Properties predicted by machine learning for materials that may not exist.

With ML-DFT-r2SCAN, we obtain for the Mg_Ti + Ti_Mg antisite pair in Mg<sub>2</sub>TiO<sub>5</sub> (No. 58) (charge: 0) a close anti-site pair energy of 1.36 eV.

With ML-DD-RSH-CAM, we obtain for C<sub>Te</sub> in Bi<sub>2</sub>Mg<sub>2</sub>Te<sub>5</sub> (No. 164) (remark: further charges may be stable) an acceptor ionization energy (0/-) of 0.16 eV.

Calculations on a Cmc2<sub>1</sub> Sr<sub>2</sub>Nb<sub>2</sub>O<sub>7</sub>(010)/I4<sub>1</sub>/amd ThSiO<sub>4</sub>(100) junction with ML-r2SCAN+rVV10 with HSE06 band edges yield a barrier height for holes going from Sr<sub>2</sub>Nb<sub>2</sub>O<sub>7</sub> to ThSiO<sub>4</sub> of -0.22 eV.

Calculations on CaZnTaN<sub>3</sub> (No. 9) with ML-DFT-HSE06 yield a static dielectric constant κ of 11.7.

Calculations on a Pm-3m KMgF<sub>3</sub>(100)/Pmc2<sub>1</sub> ScAlN<sub>2</sub>(110) [wurtzite (10-10)] junction with ML-r2SCAN+rVV10 with HSE06 band edges yield a barrier height for holes going from KMgF<sub>3</sub> to ScAlN<sub>2</sub> of -4.73 eV.

Calculations on Ge/Si<sub>0.25</sub>Ge<sub>0.6875</sub>Sn<sub>0.0625</sub> grown on Si<sub>0.25</sub>Ge<sub>0.75</sub>(001) with ML-HSE06 with spin–orbit coupling (remark: this method failed a lab check) yield a barrier height for holes going from Ge to Si<sub>0.25</sub>Ge<sub>0.6875</sub>Sn<sub>0.0625</sub> of 0.11 eV.

With ML-DFT-r2SCAN, we obtain for crystalline ZnHfC<sub>2</sub> on a ZrO<sub>2</sub> substrate (remark: a learned potential made the glass; this method failed a lab check) an effective work function of 3.86 eV.

Calculations on amorphous Si78Al12P10 oxide with ML-DFT-r2SCAN (remark: a learned potential made the glass) yield a low-frequency dielectric constant of 4.04.

Calculations on an I4/m Hf<sub>5</sub>Te<sub>4</sub>(110) contact to I4<sub>1</sub>/a CaZnF<sub>4</sub>(101), lattice match 2 with ML-r2SCAN+rVV10 with HSE06 band edges (remark: this method failed a lab check) yield an n-type SBH of 1.29 eV.

Calculations on Vac<sub>O</sub><sup>×</sup> in LiBeTaO<sub>4</sub> (No. 82) (O-rich conditions) with ML-DFT-r2SCAN yield an energy of formation of 6.51 eV.

With ML-r2SCAN with HSE06 band edges, we obtain for a ZrAg contact to Cd<sub>2</sub>SeTe(110) (remark: this method failed a lab check) an n-type SBH of -0.28 eV.

With an ML model of the study of adsorption in HSE06+D4 (starting from r2SCAN's structures), we obtain for the (10-11) Ta<sub>5</sub>Au<sub>6</sub>C<sub>4</sub> surface (No. 164) a H adsorption energy (HSE06+D4) of -0.74 eV.

With ML-r2SCAN+rVV10, we obtain for the (211) Sc<sub>2</sub>Bi surface (No. 12) a specific surface energy of 1.06 J/m^2.

With ML-r2SCAN+rVV10, we obtain for VSi<sub>2</sub>(11−21) (C40 structure) with a Ta(110) overlayer (remark: this method failed a lab check) an ideal work of separation of 4.49 J/m^2.

Calculations on Al in Au at 900 K with ML-DFT-r2SCAN yield a free energy of grain boundary segregation of -0.28 eV.

Calculations on NaTaO<sub>3</sub>/LaGaO<sub>3</sub> grown on SrTiO<sub>3</sub>(001) with an ML model of a dielectric-dependent hybrid with spin–orbit coupling (remark: this method failed a lab check) yield a barrier height for electrons going from NaTaO<sub>3</sub> to LaGaO<sub>3</sub> of 1.57 eV.